Machine-learning estimates, not calculations

[ML-predicted r2SCAN+rVV10] CrGeTe3(0001) (R-3)/YOF(0001) (R-3m): ideal work of separation = 0.4 J m⁻²
[ML-predicted r2SCAN+rVV10] Fm-3m LiI(100) on I-42m Cu2ZnSiTe4(001): ideal work of separation = 0.4 J m⁻²
[ML-predicted r2SCAN+rVV10] NbN(100) (Fm-3m)/LiCoO2(10-14) (R-3m) (remark: this method failed a lab check: work of separation): ideal work of separation = 1.9 J m⁻²
[ML-predicted r2SCAN+rVV10] NbIr(110) (P4/mmm)/LaSF(101) (P4/nmm) (remark: this method failed a lab check: work of separation): ideal work of separation = 2.2 J m⁻²
[ML-predicted r2SCAN+rVV10] Pt5Se4(001) (P2_1/c)/InS(010) (Pnnm) (remark: this method failed a lab check: work of separation): ideal work of separation = 0.7 J m⁻²
[ML-predicted r2SCAN+rVV10] Ca2GeO4(100) (Pnma)/Bi2O2Se(112) (I4/mmm): ideal work of separation = 1.3 J m⁻²
[ML-predicted r2SCAN+rVV10] P4/nmm SrHCl(001) on R-3m Ba3Nb2O8(01-12): ideal work of separation = 0.5 J m⁻²
[ML-predicted r2SCAN+rVV10] Al3Sc(111)/Sc2Si2O7(110) (thortveitite type) interface (remark: this method failed a lab check: a work of adhesion's change between two substrates): ideal work of separation = 0.9 J m⁻²